A fitted model's guesses for materials that may not exist:

Mg2Si2As3P [C2] by ML-r²SCANh => electronic permittivity 8.2
orthorhombic MgY₂BaO₅ [Pnma] by ML-HSE06 => electronic permittivity 3.78
triclinic Li₄HP₅O₁₅ [P1̄] by ML-r2SCAN => electronic permittivity by r2SCAN 2.36
HfSnF6 [P2/c] by ML-PBE0 => electronic permittivity 2.75
LiNd(PO4)F [P-1] by ML-HSE06 => electronic permittivity 2.80
orthorhombic SnY₄Ge₂Se₃O₉ [Amm2] by ML-r2SCAN => electronic permittivity 5.19
Ge3Se5F2 [P21] by ML-r2SCAN => electronic permittivity 4.87
trigonal Pa₄Ba₅Si₂O₁₉ [P3̄c1] by ML-r2SCAN => electronic permittivity by r2SCAN 4.09
K6NaCu7Te7 [R-3m] by ML-r2SCAN => electronic permittivity by r2SCAN 5.28
triclinic VSr₄Si₄P₇O₃₂ [P1] by ML-HSE06 => electronic permittivity 2.79
tetragonal ZnMgSe₂ [P4̄m2] by ML-r2SCAN => electronic permittivity by r2SCAN 5.19
monoclinic Mo₂V₃RbO₁₄ [Cm] by ML-HSE06 => electronic permittivity 4.20